Task: estimate the ML-r2SCAN+rVV10 result for Pmmn TaNi<sub>3</sub> (100)/P6<sub>3</sub>/mmc AuSn (10-11).
Answer: shortest distance across 2.47 Å

Task: estimate the ML-r2SCAN+rVV10 result for I4<sub>1</sub>/amd TiO<sub>2</sub> (101)/I-42d CuInS<sub>2</sub> (103).
Answer: shortest distance across 2.13 Å

Q: What does ML-r2SCAN+rVV10 give for P4/nmm TaMoN (001)/Fm-3m LuS (100)?
A: The shortest distance across is 2.33 Å.

Task: estimate the ML-r2SCAN+rVV10 result for P-4m2 AlInP<sub>2</sub> (100) [zincblende (110)]/Pnma GdAlO<sub>3</sub> (100), coincidence cell 2.
Answer: shortest distance across 1.79 Å

Task: estimate the ML-r2SCAN+rVV10 result for P6<sub>3</sub>/mmc Ti<sub>2</sub>AlN (0001)/P3<sub>1</sub>21 GeO<sub>2</sub> (10-10).
Answer: shortest distance across 1.99 Å

Q: What does ML-r2SCAN+rVV10 give for P63mc ZnO(10-10) on F-43m InSb(110)?
A: The shortest distance across is 2.21 Å.

Q: What does ML-r2SCAN+rVV10 give for Fd-3m MgAl2O4(110) on Fd-3m YPt2(110)?
A: The shortest distance across is 2.13 Å.

Q: What does ML-r2SCAN+rVV10 give for Pbcn W<sub>2</sub>C (010)/Imm2 ZnSi<sub>6</sub>N<sub>8</sub> (010)?
A: The shortest distance across is 1.84 Å.

Q: What does ML-r2SCAN+rVV10 give for P-6m2 WN(10-10) on R-3 NiTiO3(0001)?
A: The shortest distance across is 2.07 Å.

Task: estimate the ML-r2SCAN+rVV10 result for Pnnm FeSe<sub>2</sub> (010)/Pm-3m LaAlO<sub>3</sub> (110).
Answer: shortest distance across 2.04 Å

Q: What does ML-r2SCAN+rVV10 give for C2/m Zn<sub>2</sub>V<sub>2</sub>O<sub>7</sub> (021)/I-42d CuInTe<sub>2</sub> (110), coincidence cell 2?
A: The shortest distance across is 2.05 Å.

Task: estimate the ML-r2SCAN+rVV10 result for Pm-3m NiAl (110)/Pn-3m SiC<sub>2</sub>N<sub>4</sub> (110), coincidence cell 2.
Answer: shortest distance across 1.89 Å

Q: What does ML-r2SCAN+rVV10 give for P-3m1 ZrSe2(0001) on P4/nmm CuMnAs(001)?
A: The shortest distance across is 2.40 Å.

Q: What does ML-r2SCAN+rVV10 give for F-43m BeS(110) on Pbcm PbO(100)?
A: The shortest distance across is 3.63 Å.

Task: estimate the ML-r2SCAN+rVV10 result for Pm-3m PdCu3(100) on P63/mmc K3Sb(0001).
Answer: shortest distance across 2.67 Å

Task: estimate the ML-r2SCAN+rVV10 result for I4/mcm Ta<sub>2</sub>Si (112)/P-1 CaGe<sub>2</sub>O<sub>5</sub> (10-1).
Answer: shortest distance across 1.89 Å

Task: estimate the ML-r2SCAN+rVV10 result for Fm-3m BaF2(110) on Fm-3m MnSe(100).
Answer: shortest distance across 2.15 Å

Task: estimate the ML-r2SCAN+rVV10 result for Fm-3m YP (100)/Fd-3m C (111).
Answer: shortest distance across 1.97 Å

Q: What does ML-r2SCAN+rVV10 give for P6<sub>3</sub>/mmc SrIn<sub>2</sub>P<sub>2</sub> (0001)/P6<sub>3</sub>/mcm Y<sub>5</sub>Si<sub>3</sub> (0001)?
A: The shortest distance across is 2.70 Å.

Q: What does ML-r2SCAN+rVV10 give for R-3m Ge<sub>4</sub>As<sub>2</sub>Te<sub>7</sub> (0001)/F-43m SiGe (110)?
A: The shortest distance across is 2.59 Å.

Q: What does ML-r2SCAN+rVV10 give for C2/m CuAl(10-1) on I4/mmm Ba3In2O6(001)?
A: The shortest distance across is 1.77 Å.

Q: What does ML-r2SCAN+rVV10 give for P6<sub>3</sub>mc MoN (11-20)/P6<sub>3</sub>mc CdSe (10-10)?
A: The shortest distance across is 2.31 Å.

Q: What does ML-r2SCAN+rVV10 give for Ia-3 Sc<sub>2</sub>O<sub>3</sub> (100)/I4<sub>1</sub>/a SrWO<sub>4</sub> (112)?
A: The shortest distance across is 2.09 Å.

Task: estimate the ML-r2SCAN+rVV10 result for P-3m1 ZrSe<sub>2</sub> (0001)/Cmcm TiSi<sub>2</sub> (001).
Answer: shortest distance across 2.52 Å

Task: estimate the ML-r2SCAN+rVV10 result for Pm-3m YPd<sub>3</sub> (111)/P4/nmm InBi (001).
Answer: shortest distance across 2.67 Å

Q: What does ML-r2SCAN+rVV10 give for Fm-3m Co (100)/Fm-3m Li<sub>2</sub>O (111)?
A: The shortest distance across is 2.38 Å.

Q: What does ML-r2SCAN+rVV10 give for Fm-3m Au (100)/P-4m2 AlInP<sub>2</sub> (100) [zincblende (110)], coincidence cell 2?
A: The shortest distance across is 2.37 Å.

Task: estimate the ML-r2SCAN+rVV10 result for P4/nmm BiOI (001)/R-3m GaGeTe (0001).
Answer: shortest distance across 3.89 Å

Q: What does ML-r2SCAN+rVV10 give for Fd-3m LaRh<sub>2</sub> (111)/Fm-3m TaN (100)?
A: The shortest distance across is 2.14 Å.

Q: What does ML-r2SCAN+rVV10 give for Cmcm CaTi<sub>2</sub>O<sub>4</sub> (001)/Fd-3m Si (111), coincidence cell 2?
A: The shortest distance across is 1.92 Å.

Task: estimate the ML-r2SCAN+rVV10 result for P-6m2 WN (10-12)/4H SiC (10-10), coincidence cell 3.
Answer: shortest distance across 1.99 Å

Task: estimate the ML-r2SCAN+rVV10 result for Cmcm Sr2Ta2O7(010) on R3m BaTiO3(11-20).
Answer: shortest distance across 2.39 Å